A fitted model's guesses for possibly hypothetical materials (not first-principles results):

Sb2TeSe2(0001) [R3m]/HoTl(111) [Pm-3m] junction; ML-r²SCAN+rVV10 (remark: this method failed a lab check); work of separation 1.89 J m-2